Machine-learning estimates, not calculations

formula & theory & work of separation [J m⁻²] \\
\hline
P42/mnm CoGa3(001) on Pm-3m ZrIr3(100) & estimated r²SCAN+rVV10 & 4.96 \\
tetragonal BiOF(001) on a trigonal AgScSe2(10-14) substrate & estimated r²SCAN+rVV10 & 0.63 \\